Machine-learned estimates follow: all values approximate what the named method would give, and none is a calculation or measurement. Some random noise has been added.

Note on the nearest-neighbour configuration of Ta on the N sublattice and substitutional Y on the N site in Si2N2O (Cmc21): association energy (energy released on pairing, with all species neutral) with ML-predicted HSE06 is 0.7 eV.
Here the defect-defect binding energy for interstitial W directly beside substitutional Al on the Ga site in zinc-blende GaP (remark: all defects neutral) is given by ML-predicted HSE06 as about 0.3 eV.
For ZnTe containing the Se_Te substitutional defect and interstitial Cr as nearest neighbours, the neutral-state binding energy expected from ML-predicted HSE06 is 0.2 eV.
For the binding energy (drop in energy from two distant neutral defects to one neutral pair) for a pair of adjacent defects in wurtzite ZnO comprising the Co_i defect and an interstitial Ta atom, the ML-predicted HSE06 value is 1.8 eV.
Going by ML-predicted HSE06, the neutral-state binding energy for B on the Hf sublattice and substitutional As on the Hf site in adjacent positions in the polar orthorhombic HfO2 lattice should be 3.9 eV.
In the ML-predicted HSE06 description of one Ru atom in place of a host Ga atom in the first coordination shell of the Sc_i defect in GaSb, the binding energy (energy released when two neutral defects form a neutral pair) is about 1.51 eV.
Method: ML-predicted HSE06; property: neutral-state binding energy; structure: a defect pair in fluorite CeO2 with the Sc-on-Ce substitution next to interstitial Au; value: about 1.4 eV.
ML-predicted HSE06 predicts the complex binding energy (sum of the two neutral formation energies minus that of the neutral pair) for a single Si vacancy paired with Sr at a site normally held by Si at nearest-neighbour distance in β-Si3N4 to be 5.0 eV.
The ML-predicted HSE06 result for the binding energy (cost of moving the two defects far apart, all species neutral) of a complex of an extra Mo atom on the monolayer and the Cu_Mo substitutional defect at nearest-neighbour separation in monolayer MoS2 is about 5.4 eV.
The ML-predicted HSE06 data give the binding energy for the nearest-neighbour configuration of an interstitial Nb atom and substitutional F on the C site in 3C-SiC (remark: all defects neutral) as about 4.1 eV.
Estimated pairwise binding energy for one H atom in an interstitial position next to Cd occupying one Al site in wurtzite AlN (remark: all defects neutral) (ML-predicted HSE06): about 4.30 eV.
Note on Ca on the Cd sublattice and Ni on the Cd sublattice in adjacent positions in the CdTe (F-43m) lattice: neutral complex binding energy with ML-predicted HSE06 is about 0.5 eV.
System: P substituting for O as a nearest neighbour of one Al atom in an interstitial position in Hf0.5Zr0.5O2 in hafnia's polar orthorhombic form, with Hf and Zr in alternate (001) planes; functional: ML-predicted HSE06; pair binding energy (energy of the isolated neutral defects minus that of the neutral pair): 3.0 eV.
The short answer is that the ML-predicted HSE06 complex binding energy (sum of the two neutral formation energies minus that of the neutral pair) for one Sc atom in an interstitial position with an extra vanadium atom between lattice sites as its nearest neighbour in bixbyite Y2O3 is 0.18 eV.
For a defect pair in bixbyite Sc2O3 with the W_Sc substitutional defect next to Hf substituting for Sc, the neutral binding energy (referenced to the two isolated neutral defects, positive if pairing is favoured) expected from ML-predicted HSE06 is 0.0 eV.
We report the ML-predicted HSE06 neutral-pair binding energy for interstitial Mo paired with interstitial Cr at nearest-neighbour distance in TiO2 (I41/amd) as about 0.58 eV.
For interstitial Hf and substitutional F on the O site on neighbouring sites in Cu2O, the complex binding energy (sum of the two neutral formation energies minus that of the neutral pair) at the ML-predicted HSE06 level of theory is 2.22 eV.
ML-predicted HSE06 pair binding strength (energy by which the neutral pair lies below its separate neutral constituents) for the nearest-neighbour configuration of the Fe_i defect and the O interstitial in wurtzite BeO: about 3.5 eV.
